None of the values below was calculated or measured; each is a machine-learned estimate of what the named method would yield. Some random noise has been added.

For a system consisting of N at an interstitial site at the boundary between Si(111) and a film of CaGe2 (remark: an idealized interface), the ML-estimated r2SCAN interfacial segregation energy (energy at the preferred interface site, taking the semiconductor interior as zero) is about -2.62 eV.
The ML-estimated r2SCAN result for the segregation energy of substitutional Zn at an interface site in the Nb3Ga2 (relaxed from COD 1523839)/Si(110) stack (remark: an idealized interface) is -1.9 eV.
Based on ML-estimated r2SCAN, the solute segregation energy (energy with the dopant at its preferred interface site less that with it in the semiconductor) for one S atom in an interstitial position in the interfacial region of CaSi/SiGe(001) (remark: an idealized interface) is estimated at -4.3 eV.
With ML-estimated r2SCAN, the interface segregation energy for N at an interstitial site at the Gd5Si3/Si(111) interface (remark: an idealized interface) is -3.84 eV.
With ML-estimated r2SCAN, the interfacial segregation energy (energy at the preferred interface site, taking the semiconductor interior as zero) for an interstitial Cr atom placed at the YPb3-on-Ge(001) interface (remark: an idealized interface) is about -2.9 eV.
Density functional theory with ML-estimated r2SCAN puts the segregation energy (final minus initial energy as the dopant leaves the semiconductor interior for the best interface site) for the PtGe/Si(111) heterointerface hosting Se occupying one Si site (remark: an idealized interface) at -1.32 eV.
Note on substitutional Te on the Si site placed at the Na (bcc)-on-Si(001) interface (remark: an idealized interface): segregation energy per dopant atom with ML-estimated r2SCAN is -3.59 eV.
For the ScNiSi (relaxed from COD 1523283)/Si(001) heterointerface hosting an extra Ni atom between lattice sites (remark: an idealized interface), the bulk-to-interface transfer energy (dopant energy at the best interface site minus that in the semiconductor) expected from ML-estimated r2SCAN is -1.2 eV.
